Estimated by a model fitted to DFT

Formula  Symmetry  System  Functional  Remark  Result
monoclinic ZrO2  P21/c  As on O's site next to Ba on Zr's site  ML-predicted hybrid DFT (HSE06)  shallow levels aren't counted  ε(5+/3+) − Ev 1.35 eV
diamond cubic silicon  -  Feᵢ-Lu_{Si} associate  ML-hybrid DFT (HSE06)  shallow levels aren't counted  ε(1+/0) − Ev 0.44 eV
zinc-blende ZnS  -  Liᵢ-Clᵢ associate  surrogate hybrid DFT (HSE06)  shallow levels aren't counted  ε(2+/0) − Ev 0.63 eV
theta-alumina  C2/m, No. 12  Naᵢ-W_{Al} associate  ML-hybrid DFT (HSE06)  shallow levels aren't counted  ε(3+/2+) − Ev 2.26 eV
monoclinic hafnium oxide  -  Oᵢ-V_{Hf} associate  ML-predicted hybrid DFT (HSE06)  shallow levels aren't counted  ε(1+/0) − Ev 1.06 eV
zinc-blende indium phosphide  -  Mg_{In}-Li_{In} associate  ML-hybrid DFT (HSE06)  shallow levels aren't counted  ε(1-/2-) − Ev 0.46 eV
zinc-blende aluminum arsenide  F4̄3m, No. 216  V_{Al}-Li_{Al} associate  ML-predicted hybrid DFT (HSE06)  shallow levels aren't counted  ε(3-/4-) − Ev 1.74 eV
InGaZnO₄ (IGZO)  P2/m, No. 10  V_{Ga}-Al_{In} associate, an ordered alloy  estimated hybrid DFT (HSE06)  shallow levels aren't counted  ε(1+/0) − Ev 0.5 eV
B1 magnesium oxide  -  Cᵢ-N_{O} associate  ML-estimated hybrid DFT (HSE06)  shallow levels aren't counted  ε(1-/2-) − Ev 5.84 eV
wurtzite aluminum nitride  -  Alᵢ-C_{N} associate  surrogate hybrid DFT (HSE06)  shallow levels aren't counted  ε(2+/0) − Ev 4.23 eV
4H-silicon carbide  -  Nᵢ-Ba_{C} associate  ML-predicted hybrid DFT (HSE06)  shallow levels aren't counted  ε(2+/1+) − Ev 0.55 eV
h-boron nitride  P6₃/mmc, No. 194  Si_{B}-P_{N} associate  ML-estimated hybrid DFT (HSE06)  shallow levels aren't counted  ε(1+/0) − Ev 3.28 eV